Approximate values from a learned model for materials that may not exist.

crystal; symmetry; method; result
Al1 Ca1 Pd2 Sr1; #15; ML-r2SCAN meta-GGA; ρ·λ 24.3 ×10⁻¹⁶ Ω m²
Ge1 S4 Sb2; #160; ML-r²SCAN+rVV10; elastic modulus 52 GPa
La5Y4Sc2Ru2; Cmmm; ML-r2SCAN meta-GGA; bulk modulus B 40 GPa
As1 Cr1 Ga1 O6; #102; ML-r²SCAN+U; CB1–CB2 separation within the CBM spin channel 0.00 eV
In1 Ti2 Zr1; #123; ML-r2SCAN meta-GGA; DOS at E_F 0.680 per eV per atom
ordered Cs0.5K0.5BaMg4Al3SiN8; #10; ML-r2SCAN meta-GGA; D_calc 3.87 g cm⁻³
C28H20Fe2N4F20Ba; #2; ML-r²SCAN+rVV10; splitting between the top valence band and the next same-spin band 0.040 eV
Cr1 Ga5 O14 Tm3; #5; ML-r²SCAN and HSE06; strongest infrared line wavenumber 463 1/cm
As3 Mg1 Rh7 Y2; #119; ML-r2SCAN meta-GGA; R at λ = 633 nm 59.0 %
Ag2 Ni2 Th5; #2; ML-r2SCAN meta-GGA; abs. cross section per particle volume (small sphere in water, 400–700 nm) 15.9 μm²/μm³
B24 Hf8 K1 Li6; #191; ML-r2SCAN meta-GGA; total magnetic moment per atom 0.000 μB per atom
Ag1 Ge2 Ni3; #191; ML-r2SCAN meta-GGA; total magnetic moment per atom 0.000 μB per atom